ML-HSE06 gives triclinic IrMo₃O₁₂ in P1 a predicted energy band gap of 1.47 eV.
ML-HSE06 predicts that monoclinic YCuSe₂ in P2/m has a predicted energy band gap of 1.69 eV.
ML-HSE06 predicts that monoclinic CeMn₂I₈ in C2/m has a predicted energy band gap of 1.50 eV.
ML-HSE06 predicts that orthorhombic La₆Mg₂Si₆P₆Pb₃ in Imm2 has a predicted energy band gap of 0.00 eV.
ML-HSE06 predicts that tetragonal MgAl₂Se₄ in P4̄2m has a predicted energy band gap of 3.04 eV.
ML-HSE06 predicts that triclinic C₁₁H₁₀F₂O₂ in P1̄ has a predicted energy band gap of 4.24 eV.
ML-HSE06 gives orthorhombic Sr₂GaLuTe₅ in Cmc2₁ a predicted energy band gap of 1.20 eV.
ML-HSE06 gives orthorhombic BaPb₄Se₅ in Immm a predicted energy band gap of 1.43 eV.
ML-HSE06 predicts that orthorhombic Na₂AlWO₅F in Imma has a predicted energy band gap of 4.98 eV.
ML-HSE06 gives rhombohedral YHI₂ in R3m a predicted energy band gap of 3.62 eV.
ML-HSE06 predicts that trigonal Ir₂Ti₂Ge₁₁O₃₀ in P3̄1m has a predicted energy band gap of 1.82 eV.
ML-HSE06 gives triclinic Ca₄Cd₄Po₃Te₃Se₂ in P1̄ a predicted energy band gap of 1.74 eV.
ML-HSE06 gives Ca2ScSbO in P21/m a predicted energy band gap of 0.00 eV.
ML-HSE06 predicts that monoclinic SrCaPbGeO₆ in Pc has a predicted energy band gap of 2.23 eV.
ML-HSE06 gives monoclinic CsKNbO₄ in P2₁/m a predicted energy band gap of 3.39 eV.
ML-GW (G₀W₀@r2SCAN) gives layered perovskite Ca₂Nb₂O₇ in P2₁ a predicted energy band gap of 5.11 eV.
ML-HSE06 gives Ag3RhF6 in C2/m a predicted energy band gap of 2.64 eV.
ML-HSE06 predicts that tetragonal K₃PuV₂F₁₂ in I4̄ has a predicted energy band gap of 2.50 eV.
ML-HSE06 gives tetragonal HfN₄Al₄ in I4/mmm a predicted energy band gap of 0.00 eV.
ML-DD-RSH-CAM with spin-orbit coupling predicts that rhombohedral ordered Ca₄Si₀.₅Sn₀.₅S₆ in R3 has a predicted energy band gap of 3.20 eV.
ML-HSE06 predicts that Li2Nb4O11 in Cc has a predicted energy band gap of 4.33 eV.
an ML model of an optimally tuned hybrid with spin-orbit coupling gives Tb2Te3 in Fddd (remark: 4f levels left out) a predicted energy band gap of 1.24 eV.
ML-QSGW predicts that triclinic ordered PbSn₀.₅Ge₀.₅Te₂ in P1̄ has a predicted energy band gap of 0.84 eV.
ML-HSE06 predicts that hexagonal Ti₆Si₃Sn₆B in P6̄m2 has a predicted energy band gap of 0.00 eV.
ML-HSE06 predicts that Rb2TlVI6 in C2/m has a predicted energy band gap of 1.36 eV.
ML-HSE06 predicts that BaCuSn2Se4 in P4mm has a predicted energy band gap of 0.00 eV.
ML-HSE06 gives triclinic K₈PaTa₃Ir₄O₂₄ in P1̄ a predicted energy band gap of 0.80 eV.
ML-HSE06 predicts that BaIn2Te4Mo3S7 in R3c has a predicted energy band gap of 1.54 eV.
ML-HSE06 gives orthorhombic Na₄EuInBiSb₆Au₂ in Amm2 a predicted energy band gap of 0.00 eV.
ML-HSE06 predicts that Nb3TeI4Cl3 in Pnma has a predicted energy band gap of 1.35 eV.
ML-HSE06 predicts that monoclinic Li₃Er₄Al₆N₁₁ in Pm (remark: 4f levels left out) has a predicted energy band gap of 3.27 eV.
ML-HSE06 predicts that hexagonal NaLaGd₆Zr₂N₁₀ in P6̄m2 has a predicted energy band gap of 0.96 eV.